| formula | space group | system | functional | isotopically pure lattice thermal conductivity [W/(m K)] |
|---|---|---|---|---|
| Ba$_{3}$CaSb$_{2}$O$_{9}$ | P$\bar{3}$m1 | temperature: 300 K | ML-DFT (r2SCAN) | 3.8 |